These notes report only estimates from a machine-learned model of what the named methods would give, not calculations or measurements. Some random noise has been added.

Next is La incorporated on the Si sublattice neighboring Mo incorporated on the Si sublattice (La_Si–Mo_Si) in zircon-type hafnium silicate, where ML-HSE06 puts the binding energy (positive if they attract) (between neutral defects) at 2.2 eV.
If you need the complex binding energy (positive = bound) for neutral pair from neutral constituents for the Be(Zr)-F(i) associate in zircon-type ZrSiO4, ML-HSE06 gives 2.1 eV.
Checked the ML-HSE06 binding energy (positive if they attract) (between neutral defects) for a Cl_{F}-Si_{F} pair in CaF2 (Fm-3m) and got about -0.1 eV.
The ML-HSE06 E$_{bind}$ (> 0 is attractive) for neutral defects for the complex formed by a Pd interstitial and a Sb-for-S substitution in zinc-blende ZnS is about 2.4 eV.
In this work, the binding energy (positive if they attract) (between neutral defects) for As on La's site next to Ge on La's site in hexagonal La2O3 (P-3m1) at the ML-HSE06 level is 0.8 eV.
According to ML-HSE06, the E_bind for neutral defects (positive if bound) for Mn on C's site next to interstitial Co in C (Fd-3m) equals about 5.6 eV.
